Surrogate-model predictions

1. zinc-blende CdTe (space group No. 216), Si substituting for Cd next to H in an interstitial position: ML-predicted HSE06 hybrid DFT pairing energy (positive if bound) for Si_Cd^2+ + H_i^1+ -> (Si_Cd-H_i)^3+ -0.36 eV
2. α-quartz SiO2 (space group No. 154), Al substituting for Si next to Na substituting for Si: estimated HSE06 hybrid DFT pairing energy (positive if bound) for Fermi level at the conduction band minimum -2.26 eV
3. bixbyite Y2O3, W_i diffusion, neutral: ML-estimated r2SCAN meta-GGA migration barrier 1.93 eV
4. 4H-SiC (space group P63mc), Mn on C's site next to interstitial Li: ML-estimated HSE06 hybrid DFT pairing energy (positive if bound) for Mn_C^0 + Li_i^1+ -> (Mn_C-Li_i)^1+ 0.79 eV